Machine-learning estimates, not calculations

compound, symmetry, case, theory, result
wurtzite GaN, P63mc, O_N-Na_i pair, ML-HSE06, binding energy (attraction positive) for O_N(+1) + Na_i(+1) + 2 e⁻ → O_N–Na_i(0) -0.22 eV
polar orthorhombic HfO2, Pca21, Mg_Hf substitutional defect and As on the Hf sublattice on neighbouring sites, ML-HSE06, Fermi-level-dependent binding energy at mid-gap 0.66 eV
cubic Sc2O3, Ia-3, Sr at a site normally held by Sc with O occupying one Sc site as its nearest neighbour, ML-predicted HSE06, association energy for O_Sc(0) + Sr_Sc(-1) → O_Sc–Sr_Sc(-1) 0.87 eV
β-Si3N4, P63/m, C at a N site paired with a Cr atom at an interstitial site, estimated HSE06, binding energy (attraction positive) for C_N(-1) + Cr_i(0) → C_N–Cr_i(-1) 0.52 eV
4H-SiC, P63mc, complex of a Ga atom occupying a C site and a Ti_C substitution, estimated HSE06, reaction energy gain for Ga_C(+1) + Ti_C(+1) → Ga_C–Ti_C(+2) 0.86 eV
low quartz (SiO2), -, Ba_Si-Sn_Si pair, ML-predicted HSE06, "energy lowering upon pairing, Ba_Si(+1) + Sn_Si(0) → Ba_Si–Sn_Si(+1) 0.69 eV"
bixbyite Y2O3, -, 1NN complex of one Na atom in place of a host Y atom with Se on the O sublattice, ML-estimated HSE06, fixed-charge binding energy (q = -1) 1.43 eV
wurtzite AlN, -, vacancy on the Al sublattice next to a single Ag atom replacing Al, surrogate HSE06, binding energy (positive if they attract) (Ag_Al(-2) + v_Al(-2) → Ag_Al–v_Al(-4)) -1.14 eV
theta-Al2O3, -, "complex of fluorine on the oxygen site and an extra, interstitial cobalt atom", estimated HSE06, binding energy associated with F_O(-1) + Co_i(-1) → F_O–Co_i(-2) 0.98 eV
zinc-blende GaAs, -, first-neighbour pair formed by Cu at an interstitial site and a single Zn atom replacing Ga, ML-estimated HSE06, neutral binding energy 1.86 eV
diamond-cubic Ge, Fd-3m, In_Ge-N_i complex, ML-predicted HSE06, binding energy in the neutral charge state 1.02 eV
diamond, -, interstitial K next to interstitial Ni, ML-predicted HSE06, binding energy (positive if they attract) (Fermi level at the valence band's top) -0.85 eV
hexagonal La2O3, -, 1NN complex of one Zn atom in place of a host La atom with the C_O substitutional defect, ML-estimated HSE06, charge-neutral pair binding energy 3.69 eV
wurtzite BeO, -, Zr on the Be site beside In at a Be site, ML-predicted HSE06, E_B (neutral) 1.66 eV
zinc-blende GaP, -, complex of the Zr_Ga substitutional defect and Se substituting for P at nearest-neighbour separation, ML-HSE06, fixed-charge binding energy (q = 0) 0.83 eV
β-Ga2O3, -, zinc in place of one gallium atom paired with a nickel atom at an interstitial site, ML-estimated HSE06, binding energy (attraction positive) for Zn_Ga(-1) + Ni_i(0) → Zn_Ga–Ni_i(-1) 0.39 eV
monoclinic ZrO2, -, Fe substituting for Zr with O at an interstitial site as its nearest neighbour, ML-HSE06, binding energy for Fe_Zr(-1) + O_i(0) → Fe_Zr–O_i(-1) 0.27 eV
rutile TiO2, -, La_Ti-Na_i pair, estimated HSE06, fixed-charge binding energy (q = +2) 0.06 eV
α-quartz GeO2, P3121, nearest-neighbour configuration of Mg substituting for Ge and a single Ag atom replacing Ge, estimated HSE06, Fermi-level-dependent binding energy at the host's own trapped hole's level 0.92 eV
ZnTe, F-43m, In_Zn-P_Te complex, ML-estimated HSE06, defect-pair binding energy for In_Zn(+1) + P_Te(-1) → In_Zn–P_Te(0) 0.59 eV
periclase (MgO), -, Sn in place of one Mg atom next to a Fe interstitial, estimated HSE06, charge-neutral pair binding energy 0.6 eV
InGaZnO4, P2/m, "Al_Ga-Hf_Ga pair, an ordered alloy", ML-predicted HSE06, association energy for Al_Ga(0) + Hf_Ga(+1) → Al_Ga–Hf_Ga(+1) 0.08 eV
zinc-blende CdTe, -, Mo_Cd-W_Cd complex, surrogate HSE06, pair binding energy at total charge +1 0.19 eV
zinc-blende SiGe, -, "C on Ge's site next to interstitial N, an ordered alloy", estimated HSE06, pair binding energy (C_Ge(0) + N_i(+1) → C_Ge–N_i(+1)) 0.93 eV